Surrogate-model predictions

Task: estimate the ML-estimated HSE06 result for a defect pair of a substitutional As impurity at the Si site and the Cu interstitial in alpha-quartz SiO2 (P3221) (remark: shallow levels aren't counted).
Answer: (+1/0) charge transition level above the VBM 3.1 eV

Task: estimate the ML-HSE06 result for Sn on Ge's site next to Zn on Si's site in zinc-blende SiGe (F-43m) (an ordered alloy) (remark: shallow levels aren't counted).
Answer: (-1/-2) charge transition level below the CBM 0.58 eV

Q: What does ML-estimated HSE06 give for a defect pair of an In substitutional and a N substitutional in diamond (C)?
A: The association energy (In(C)⁰ + N(C)⁺¹ → (In(C)-N(C))⁺¹, energy released on pairing) is 2.4 eV.

Q: What does ML-estimated HSE06 give for a defect pair of a substitutional C impurity at the As site and the Fe interstitial in zincblende GaAs?
A: The association energy (C(As)⁻¹ + Fe(i)⁺¹ → (C(As)-Fe(i))⁰, energy released on pairing) is 0.52 eV.

Q: What does ML-HSE06 give for a defect pair of a substitutional B impurity at the Si site and a substitutional C impurity at the N site in beta-Si3N4 (remark: shallow levels aren't counted)?
A: The (+1/0) charge transition level above the VBM is 0.72 eV.

Q: What does ML-estimated HSE06 give for a defect pair of a substitutional Ge impurity at the Zr site and a substitutional Ti impurity at the Hf site in monoclinic HfZrO4 (Pc) (chemically ordered alloy)?
A: The association energy (Ge(Zr)⁺¹ + Ti(Hf)⁺¹ → (Ge(Zr)-Ti(Hf))⁺², energy released on pairing) is 0.1 eV.

Q: What does ML-estimated r²SCAN give for the Ca–vacancy pair moving on the Si sublattice in diamond-cubic Si (charge state -2)?
A: The migration barrier is 2.51 eV.

Q: What does ML-estimated HSE06 give for a defect pair of a substitutional Ta impurity at the Ti site and the N interstitial in anatase TiO2 (I41/amd) (remark: shallow levels aren't counted)?
A: The (+1/0) charge transition level above the VBM is 2.39 eV.

Task: estimate the estimated r²SCAN result for the Cu–vacancy pair moving on the Au sublattice in fcc Au.
Answer: migration barrier 0.45 eV

Q: What does estimated HSE06 give for a defect pair of a substitutional Li impurity at the Hf site and the H interstitial in o-HfO2 (Pca21)?
A: The association energy (Fermi level at the host's own trapped hole's level, energy released on pairing) is 0.65 eV.

Q: What does ML-HSE06 give for Ge on Sr's site next to Lu on Sr's site in tetragonal SrTiO3 (I4/mcm)?
A: The association energy (Ge(Sr)⁺² + Lu(Sr)⁺¹ → (Ge(Sr)-Lu(Sr))⁺³, energy released on pairing) is 0.02 eV.

Q: What does ML-HSE06 give for a defect pair of a substitutional Al impurity at the Zn site and an O self-interstitial in wurtzite ZnO?
A: The association energy (neutral defects, energy released on pairing) is 0.15 eV.

Q: What does estimated HSE06 give for a defect pair of a substitutional Si impurity at the Al site and a substitutional Sn impurity at the Al site in α-Al2O3?
A: The association energy (neutral defects, energy released on pairing) is 2.65 eV.

Task: estimate the estimated HSE06 result for a defect pair of a substitutional F impurity at the As site and a substitutional La impurity at the Al site in zincblende AlAs.
Answer: association energy (F(As)⁺¹ + La(Al)⁰ → (F(As)-La(Al))⁺¹, energy released on pairing) 1.24 eV

Task: estimate the estimated HSE06 result for a defect pair of a substitutional Hf impurity at the In site and a substitutional Y impurity at the In site in bixbyite In2O3 (Ia-3).
Answer: association energy (neutral defects, energy released on pairing) 0.07 eV

Q: What does ML-estimated r²SCAN give for W migration by the interstitial mechanism in InGaAs2 (P-4m2) (ordered zinc-blende, charge 0)?
A: The migration barrier is 0.88 eV.

Q: What does ML-predicted HSE06 give for a defect pair of a substitutional B impurity at the Sc site and a substitutional In impurity at the Sc site in cubic Sc2O3?
A: The association energy (EF = Ev + Eg/2, energy released on pairing) is 0.22 eV.

Q: What does surrogate HSE06 give for a defect pair of a substitutional Hf impurity at the Sn site and a substitutional N impurity at the O site in α-SnO (P4/nmm) (remark: shallow levels aren't counted)?
A: The (0/-1) charge transition level above the VBM is 0.23 eV.

Q: What does ML-HSE06 give for W on Zn's site next to interstitial Cu in zinc-blende ZnS (F-43m)?
A: The association energy (W(Zn)⁺¹ + Cu(i)⁺¹ → (W(Zn)-Cu(i))⁺², energy released on pairing) is -0.09 eV.

Q: What does ML-HSE06 give for a defect pair of a substitutional Ba impurity at the Zn site and a vacant Zn site in monoclinic InGaZnO4 (P2/m) (chemically ordered alloy) (remark: shallow levels aren't counted)?
A: The (-1/-2) charge transition level above the VBM is 1.46 eV.

Q: What does surrogate r²SCAN give for migration of the Cu interstitial in bulk 2H-WSe2 (charge state 0)?
A: The migration barrier is 0.74 eV.

Q: What does ML-predicted r²SCAN give for the Sb–vacancy pair moving on the Pt sublattice in fcc Pt?
A: The migration barrier is 1.31 eV.

Q: What does ML-HSE06 give for a defect pair of a Ga self-interstitial and the H interstitial in wurtzite GaN (remark: shallow levels aren't counted)?
A: The (+2/0) charge transition level above the VBM is 2.55 eV.

Q: What does ML-predicted r²SCAN give for migration of the S interstitial in rhombohedral YOF (charge state 0)?
A: The migration barrier is 1.38 eV.